These calculated values have been blurred a little, so none is exact.

For the interface segregation energy E_seg with respect to bulk Ge for Sn substituting for Ge or Si at the interface between Si0.5Ge0.5 and the Ge(001) substrate (0.78·10¹⁴ at./cm²) (remark: the alloy is an ordered stand-in), the approximate DFT-r2SCAN value is -0.06 eV.
Entry for the Si0.5Ge0.5/Si(111) heterostructure with an interfacial Ge or Si atom replaced by N (1.95·10¹⁴ at./cm²) (remark: another sort of site lies lower; the alloy is an ordered stand-in): approximate DFT-r2SCAN interface segregation energy E_seg with respect to bulk Si = -0.2 eV.
This section concerns F in an interfacial interstitial site of the Si0.75Ge0.25/Si(110) heterostructure (1.19·10¹⁴ at./cm²) (remark: the alloy is an ordered stand-in), whose segregation energy from bulk Si0.75Ge0.25 in approximate DFT-r2SCAN is about 0.00 eV.
System: interstitial Na at the Ge/Si(111) interface (1.95·10¹⁴ at./cm²); functional: approximate DFT-r2SCAN; interface segregation energy E_seg with respect to bulk Si: -0.25 eV.
Q: What is the approximate DFT-r2SCAN segregation energy from bulk AlN for bismuth substituted for nitrogen at the interface of AlN grown on GaN(0001) (2.85·10¹⁴ at./cm²)? A: -2.1 eV.
Modelling Sc incorporated on Al or Ga sites at the AlN/GaN(0001) heterojunction interface (2.85·10¹⁴ at./cm²) with approximate DFT-HSE06, one finds that the segregation energy from bulk AlN is about 0.07 eV.
Property: segregation energy from bulk InP; system: F_i at the In0.5Ga0.5As/InP(001) heterointerface (1.43·10¹⁴ at./cm²); approximate DFT-HSE06 value: about -0.21 eV.
Approximate DFT-HSE06 interface segregation energy E_seg with respect to bulk Si for Cl as an interstitial at the interface of Si0.5Ge0.5 on Si(110) (1.19×10¹⁴ per cm²) (remark: the alloy is an ordered stand-in): -0.12 eV.
Here the segregation energy from bulk AlAs for Ge in place of Al or Ga at the interface of AlAs on GaAs(001) (0.78×10¹⁴ per cm²) is given by approximate DFT-r2SCAN as -0.02 eV.
The predicted segregation energy from bulk In0.25Ga0.75As for Sc incorporated on Ga or In sites at the In0.25Ga0.75As/GaAs(001) heterojunction interface (1.56·10¹⁴ at./cm²), using approximate DFT-HSE06, is 0.03 eV.
Approximate DFT-r2SCAN interface segregation energy E_seg with respect to bulk Ge for Zn in place of Ge or Si at the interface of Ge on Si0.25Ge0.75(001) (1.59×10¹⁴ per cm²) (remark: the alloy is an ordered stand-in): 0.1 eV.
Next is Cl in an interfacial interstitial site of the GaAs/Ge(110) heterostructure (1.46·10¹⁴ at./cm²), where approximate DFT-r2SCAN puts the interface segregation energy E_seg with respect to bulk Ge at about -0.45 eV.
